Compound & Theory & Remark & Result \\
\hline
non-crystalline S60Ge22Te18 & ML-r2SCAN+D3 & a learned potential made the glass & predicted electronic gap not counting tail states 1.78 eV \\
non-crystalline SiO2-La2O3-Y2O3 (molar ratio 85.1:12.6:2.3) & ML-HSE06 & a learned potential made the glass & predicted electronic band gap taking tail states into account 5.84 eV \\
non-crystalline MgO-SiO2-La2O3 (molar ratio 42.6:39.1:18.3) & ML-HSE06 & a learned potential made the glass & predicted electronic band gap taking tail states into account 5.45 eV \\
amorphous As20Ge21S47Se12 & ML-HSE06 & a learned potential made the glass & predicted electronic gap not counting tail states 2.63 eV \\
amorphous As34Sb14S52 & ML-r2SCAN+D3 & a learned potential made the glass & predicted electronic gap not counting tail states 1.86 eV \\
non-crystalline Sb50Se50 & ML-HSE06 & a learned potential made the glass & predicted electronic gap not counting tail states 1.58 eV \\
amorphous S51Sc27Mg16Y6 oxide & ML-HSE06 & a learned potential made the glass & predicted electronic band gap taking tail states into account 5.54 eV \\
non-crystalline Si0.77La0.23O0.98N0.6 & ML-r²SCAN & a learned potential made the glass & predicted electronic band gap taking tail states into account 3.28 eV \\